Machine-learning estimates, not calculations

Within ML-estimated r2SCAN+rVV10, F-43m TiCoSb(110) on I-42d CuGaSe₂(101) is found to have a work of separation W_sep of 1.42 J m-2.
Within ML-estimated r2SCAN+rVV10, P63mc MoN(10-10) on R3m ZrCl2(0001) (remark: this method failed a lab check: work of separation) is found to have a work of separation W_sep of 0.37 J m-2.
Within ML-estimated r2SCAN+rVV10, Pm-3m PdCu₃(100) on Fm-3m DyH₂(111) is found to have a work of separation W_sep of 2.47 J m-2.
Within ML-estimated r2SCAN+rVV10, Fd-3m TiW(110) [bcc (110)] on Pnnm CuSe₂(010) is found to have a work of separation W_sep of 3.73 J m-2.
Fm-3m Ni(100) on F-43m GaSb(100) was studied in ML-estimated r2SCAN+rVV10 (remark: this method failed a lab check: work of separation), where its work of separation W_sep equals 2.62 J m-2.
Within ML-estimated r2SCAN+rVV10, R-3m PdCoO₂(0001) on Fm-3m ZrO₂(110) (remark: this method failed a lab check: work of separation) is found to have a work of separation W_sep of 2.53 J m-2.
R-3c AlF₃(01-12) on Pnma SrGd₂O₄(001) was studied in ML-estimated r2SCAN+rVV10, where its work of separation W_sep equals 1.1 J m-2.
I4/m Nb₄N₅(100) on Fm-3m Cu(111) was studied in ML-estimated r2SCAN+rVV10, where its work of separation W_sep equals 2.11 J m-2.
Re(0001) on top of B-type pentoxide-structured Nb₂O₅(100) was studied in ML-estimated r2SCAN+rVV10 (remark: this method failed a lab check: a work of adhesion's change between two substrates), where its work of separation W_sep equals 1.46 J m-2.
P4₂/mnm MoO₂(100) on R-3m Sr₃V₂O₈(0001) was studied in ML-estimated r2SCAN+rVV10 (remark: this method failed a lab check: work of separation), where its work of separation W_sep equals 0.75 J m-2.
Li(110) on ZnF2(110) (rutile structure) was studied in ML-estimated r2SCAN+rVV10 (remark: this method failed a lab check: a work of adhesion's change between two substrates), where its work of separation W_sep equals 2.31 J m-2.
Within ML-estimated r2SCAN+rVV10, Fm-3m Ag(111) on R-3c GaF₃(0001) (remark: this method failed a lab check: work of separation) is found to have a work of separation W_sep of 0.46 J m-2.
Within ML-estimated r2SCAN+rVV10, Fm-3m Rh2P(111) on R-3m Pt2Te3(0001) is found to have a work of separation W_sep of 1.63 J m-2.
Pm-3m PdCu₃(111) on I4/mcm Ta₂Si(112) was studied in ML-estimated r2SCAN+rVV10, where its work of separation W_sep equals 3.92 J m-2.
Within ML-estimated r2SCAN+rVV10, Mg(0001) on top of orthorhombic perovskite-structured YAlO₃(001) (remark: this method failed a lab check: a work of adhesion's change between two substrates) is found to have a work of separation W_sep of 1.05 J m-2.
P2₁3 CoSi(100) on P-3m1 Ni₂In₃(01-11) was studied in ML-estimated r2SCAN+rVV10, where its work of separation W_sep equals 2.37 J m-2.
P4/mmm MnPd(101) on Pm-3m ScPd₃(100) was studied in ML-estimated r2SCAN+rVV10, where its work of separation W_sep equals 3.21 J m-2.
Pm-3n Mo₃Si(100) on Pm-3m PrCd(100) was studied in ML-estimated r2SCAN+rVV10, where its work of separation W_sep equals 3.23 J m-2.
Within ML-estimated r2SCAN+rVV10, R-3m Sr₂NBr(10-14) on F-43m ZnTe(110) is found to have a work of separation W_sep of 0.66 J m-2.
P4/mmm NbIr(110) on Cmce CoGe₂(201) was studied in ML-estimated r2SCAN+rVV10, where its work of separation W_sep equals 4.07 J m-2.
Within ML-estimated r2SCAN+rVV10, Fd-3m TiW(100) [bcc (100)] on Pm-3n V3Sb(100) is found to have a work of separation W_sep of 4.18 J m-2.
I4₁md NbP(103) on Cmc2₁ K₂Se₃(110) was studied in ML-estimated r2SCAN+rVV10 (remark: this method failed a lab check: work of separation), where its work of separation W_sep equals 0.89 J m-2.
P3₁21 BiPO₄(10-10) on R-3m Sb₂Te₂Se(0001) was studied in ML-estimated r2SCAN+rVV10, where its work of separation W_sep equals 0.16 J m-2.
Within ML-estimated r2SCAN+rVV10, P4₂/mnm MgTa₂O₆(100) on Fm-3m CaSe(100) is found to have a work of separation W_sep of 0.5 J m-2.
Ti(0001) on top of TiSi-terminated Mn5Si3-structured Ti₅Si₃(0001) was studied in ML-estimated r2SCAN+rVV10 (remark: this method has passed no lab check, and failed one on pairs that react), where its work of separation W_sep equals 4.3 J m-2.
Within ML-estimated r2SCAN+rVV10, Pm-3m BaMoO₃(100) on Cmcm TiSi₂(010) is found to have a work of separation W_sep of 2.9 J m-2.
Within ML-estimated r2SCAN+rVV10, I4₁/amd HfSiO₄(100) on P6₃cm GdInO₃(10-10) is found to have a work of separation W_sep of 2.05 J m-2.
I-42m Cu2CdSnTe4(001) on Pnma ThSe2(100) was studied in ML-estimated r2SCAN+rVV10, where its work of separation W_sep equals 0.33 J m-2.
Fd-3m YIr₂(100) on P4₂/mnm GeO₂(100) was studied in ML-estimated r2SCAN+rVV10 (remark: this method failed a lab check: work of separation), where its work of separation W_sep equals 1.95 J m-2.
Pm-3m MgAg(110) on I4/mcm Zr₂Ni(211) was studied in ML-estimated r2SCAN+rVV10, where its work of separation W_sep equals 2.59 J m-2.
Fm-3m LuS(100) on I4mm Pb₂ZrTiO₆(110) [perovskite (100)] was studied in ML-estimated r2SCAN+rVV10 (remark: this method failed a lab check: work of separation), where its work of separation W_sep equals 1.56 J m-2.
Immm V3B4(110) on R3m KBrO3(11-20) was studied in ML-estimated r2SCAN+rVV10 (remark: this method failed a lab check: work of separation), where its work of separation W_sep equals 3.52 J m-2.